# Estimates from a network trained on simulations for materials that may not exist

| Formula | Symmetry | Method | Mean electron mass [electron masses] |
|---|---|---|---|
| Fe2HfO4 | C2/c | ML-r2SCAN+U | 1.14 |